K2CsTbBr6 [#14] by ML-r2SCAN+rVV10 shifted to the HSE06 gap -> birefringence at 589 nm 0.0071
HgHfSe2 [#166] by ML-r2SCAN+rVV10 shifted to the HSE06 gap -> birefringence at 589 nm 0.55
Mn3GeO8 [#166] by ML-r2SCAN+U+rVV10 shifted to the HSE06 gap -> birefringence at 589 nm 0.37
Na4AuI2Cl [#10] by ML-r2SCAN+rVV10 shifted to the HSE06 gap -> birefringence at 589 nm 0.066
La2NiGaO6 [#14] by ML-r2SCAN+U shifted to the HSE06 gap -> birefringence at 589 nm 0.41
HoP5O14 [Pmna] by ML-r2SCAN+U shifted to the HSE06 gap -> birefringence at 589 nm 0.0217
LiAgBi2S4 [#10] by ML-r2SCAN shifted to the HSE06 gap -> birefringence at 589 nm 0.40
Ra2CoF6 [I4/mmm] by ML-r2SCAN+U shifted to the HSE06 gap -> birefringence at 589 nm 0.0049
Mg7BeSn16O40 [#63] by ML-r2SCAN shifted to the HSE06 gap -> birefringence at 589 nm 0.035
NaRh(SO4)2 [#12] by ML-r2SCAN+U shifted to the HSE06 gap -> birefringence at 589 nm 0.065
Fr2LiGaF6 [#164] by ML-r2SCAN shifted to the HSE06 gap -> birefringence at 589 nm 0.0042
C14F24N6O12S2Mg [#2] by ML-r2SCAN+rVV10 shifted to the HSE06 gap -> birefringence at 589 nm 0.241
BaCrSbO6 [P312] by ML-r2SCAN+U shifted to the HSE06 gap -> birefringence at 589 nm 0.184
Al2WO(BO3)2 [#155] by ML-r2SCAN+U shifted to the HSE06 gap -> birefringence at 589 nm 0.071
CuS6Cl2 [#2] by ML-r2SCAN+rVV10 shifted to the HSE06 gap -> birefringence at 589 nm 0.81
ScTaFe2RhO8 [P-1] by ML-r2SCAN+U shifted to the HSE06 gap -> birefringence at 589 nm 0.28